Estimated by a model fitted to DFT

{"formula": "V3S(100) [I-42m]/OsSi(100) [P213]", "xc": "ML-predicted r2SCAN+rVV10", "remark": "this method failed a lab check: work of separation", "ideal work of separation [J/m^2]": 4.4}
{"formula": "Pm-3m NbRh3(111) on Fddd RuGa2(001)", "xc": "ML-predicted r2SCAN+rVV10", "remark": "this method failed a lab check: work of separation", "ideal work of separation [J/m^2]": 4.7}
{"formula": "Fm-3m VH2(111) on P63/mmc BN(0001)", "xc": "ML-predicted r2SCAN+rVV10", "remark": "this method failed a lab check: work of separation", "ideal work of separation [J/m^2]": 0.4}
{"formula": "ZrOS(100) [P213]/RbAu(100) [Pm-3m]", "xc": "ML-predicted r2SCAN+rVV10", "ideal work of separation [J/m^2]": 1.4}
{"formula": "Ta(111) [Im-3m]/CdAs2(100) [I4122]", "xc": "ML-predicted r2SCAN+rVV10", "remark": "this method failed a lab check: work of separation", "ideal work of separation [J/m^2]": 3.3}
{"formula": "Ru7B3(10-10) [P63mc]/K3Sb(10-11) [P63/mmc]", "xc": "ML-predicted r2SCAN+rVV10", "remark": "this method failed a lab check: work of separation", "ideal work of separation [J/m^2]": 1.4}
{"formula": "MnIr(112) [P4/mmm]/MnPt(001) [P4/mmm]", "xc": "ML-predicted r2SCAN+rVV10", "ideal work of separation [J/m^2]": 4}
{"formula": "WC(11-20) [P-6m2]/SrS(100) [Fm-3m]", "xc": "ML-predicted r2SCAN+rVV10", "remark": "this method failed a lab check: work of separation", "ideal work of separation [J/m^2]": 1.2}
{"formula": "Cu2SiSe3(010) [Cc]/BaSiN2(010) [Cmce]", "xc": "ML-predicted r2SCAN+rVV10", "ideal work of separation [J/m^2]": 0.6}
{"formula": "Ti3InN(100) [Pm-3m]/RuGe(100) [P213]", "xc": "ML-predicted r2SCAN+rVV10", "remark": "this method failed a lab check: work of separation", "ideal work of separation [J/m^2]": 3.5}
{"formula": "Ta2C(10-10) [P-3m1]/Cr2O3(10-11) [R-3c]", "xc": "ML-predicted r2SCAN+rVV10", "remark": "this method failed a lab check: work of separation", "ideal work of separation [J/m^2]": 3.8}
{"formula": "LaSe(100) [Fm-3m]/AlP(100) [F-43m]", "xc": "ML-predicted r2SCAN+rVV10", "remark": "this method failed a lab check: work of separation", "ideal work of separation [J/m^2]": 1.4}
{"formula": "PdSi(101) [Pnma]/RhSi(111) [P213]", "xc": "ML-predicted r2SCAN+rVV10", "ideal work of separation [J/m^2]": 3.1}
{"formula": "Im-3m Fe(111) on R-3m NiCl2(0001)", "xc": "ML-predicted r2SCAN+rVV10", "remark": "this method failed a lab check: work of separation", "ideal work of separation [J/m^2]": 0.3}
{"formula": "film of Ir(111) on rhenium diboride-structured ReB2(11−20)", "xc": "ML-predicted r2SCAN+rVV10", "remark": "this method has passed no lab check, and failed one on pairs that react", "ideal work of separation [J/m^2]": 5.3}
{"formula": "Fm-3m Co2MnGe(110) on Pm-3m ScPd3(111)", "xc": "ML-predicted r2SCAN+rVV10", "ideal work of separation [J/m^2]": 3.6}